Within ML-r2SCAN, monoclinic ordered ZnSn₀.₅Ge₀.₅P₂ (P2₁/c) is found to have a heat of formation with spin-orbit effects included of -0.24 eV atom⁻¹.
Hf2As (I4/mcm) was studied in ML-r2SCAN, where its heat of formation with spin-orbit effects included equals -0.91 eV atom⁻¹.